A fitted model's guesses for real and hypothetical materials (not simulated directly)

According to ML-r2SCAN+rVV10, amorphous Mo74Y16Hf10 oxide (remark: a learned potential made the glass) has a per-atom formation energy of -2.64 eV/atom.
At the ML-r2SCAN+rVV10 level, glassy Sc2O3-Al2O3 (37 mol% Al2O3, balance Sc2O3) (remark: a learned potential made the glass) shows a per-atom formation energy of -3.58 eV/atom.
At the ML-r2SCAN+rVV10 level, glassy Te49Ti26Ge25 (remark: a learned potential made the glass) shows a per-atom formation energy of -0.25 eV/atom.
At the ML-r2SCAN+rVV10 level, glassy Se56Si28Ge16 (remark: a learned potential made the glass) shows a per-atom formation energy of -0.26 eV/atom.
At the ML-r2SCAN+rVV10 level, glassy Ga2O3-In2O3-ZnO-ZrO2 (molar ratio 30:23.8:27.7:18.5) (remark: a learned potential made the glass) shows a per-atom formation energy of -2.09 eV/atom.
At the ML-r2SCAN+rVV10 level, glassy BaO-PbO-Ta2O5 (molar ratio 72:20.4:7.5) (remark: a learned potential made the glass) shows a per-atom formation energy of -2.77 eV/atom.
According to ML-r²SCAN, amorphous Zr39Nb32B18Ni11 (remark: a learned potential made the glass) has a per-atom formation energy of -0.13 eV/atom.
According to ML-r2SCAN+rVV10, amorphous Mg87Ti13 oxide (remark: a learned potential made the glass) has a per-atom formation energy of -2.94 eV/atom.
At the ML-r²SCAN level, melt-quenched amorphous Fe45Co36B19 (remark: a learned potential made the glass) shows a per-atom formation energy of 0.01 eV/atom.
At the ML-r2SCAN+rVV10 level, glassy C40H35Si13O12 (mass density 1.950 g cm⁻³) (remark: a learned potential made the glass) shows a per-atom formation energy of -0.39 eV/atom.
At the ML-r2SCAN+rVV10 level, amorphous Ta38Ti37Ge25 oxide (remark: a learned potential made the glass) shows a per-atom formation energy of -2.80 eV/atom.
At the ML-r²SCAN level, melt-quenched amorphous Zr67B17Al16 (remark: a learned potential made the glass) shows a per-atom formation energy of -0.20 eV/atom.
According to ML-r2SCAN+rVV10, glassy Sn50Te23Ge19Se8 (remark: a learned potential made the glass) has a per-atom formation energy of 0.02 eV/atom.
At the ML-r2SCAN+rVV10 level, glassy Pd63B33N4 (mass density 2.329 g cm⁻³) (remark: a learned potential made the glass) shows a per-atom formation energy of -0.10 eV/atom.
According to ML-r²SCAN, amorphous Nb59Zr14Y11P16 (remark: a learned potential made the glass) has a per-atom formation energy of -0.27 eV/atom.
At the ML-r2SCAN+rVV10 level, glassy SiO2-Nb2O5 (molar ratio 67.5:32.5) (remark: a learned potential made the glass) shows a per-atom formation energy of -2.88 eV/atom.
At the ML-r2SCAN+rVV10 level, amorphous Si50B21Al17Pb12 oxide (remark: a learned potential made the glass) shows a per-atom formation energy of -2.78 eV/atom.
According to ML-r2SCAN+rVV10, glassy Ta2O5-ZnO-Al2O3 (molar ratio 58.8:31.9:9.2) (remark: a learned potential made the glass) has a per-atom formation energy of -2.88 eV/atom.
According to ML-r2SCAN+rVV10, glassy Ge46Te36S18 (remark: a learned potential made the glass) has a per-atom formation energy of -0.02 eV/atom.
According to ML-r2SCAN+rVV10, glassy Al0.81Si0.15B0.04O0.89N0.46 (remark: a learned potential made the glass) has a per-atom formation energy of -2.46 eV/atom.
According to ML-r2SCAN+rVV10, glassy In70Na22Se8 (remark: a learned potential made the glass) has a per-atom formation energy of -0.13 eV/atom.
According to ML-r2SCAN+rVV10, glassy MgO-La2O3-TiO2 (molar ratio 66.3:14.3:19.4) (remark: a learned potential made the glass) has a per-atom formation energy of -3.21 eV/atom.
At the ML-r2SCAN+rVV10 level, glassy Te51Sb34As15 (remark: a learned potential made the glass) shows a per-atom formation energy of 0.04 eV/atom.
According to ML-r2SCAN+rVV10, amorphous As46In15Se39 (remark: a learned potential made the glass) has a per-atom formation energy of -0.16 eV/atom.